amorphous Si79Ge15Hf6 oxide
functional: ML-r²SCAN with HSE06's shift
remark: a learned potential made the glass; this method failed a lab check
refractive index at 633 nm: 1.514

Ba4Ca3Fe14Te24O4 (P1)
functional: ML-r²SCAN+U
vibrational free energy (1000 K): -472 meV/atom

K8Yb3Ni2B5O20 (F222)
functional: ML-r²SCAN shifted to the HSE06 gap + spin-orbit coupling
predicted onset above band gap: 0.020 eV

LuSnF2 (No. 194)
functional: ML-r2SCAN meta-GGA
gap slope with pressure: -11 meV/GPa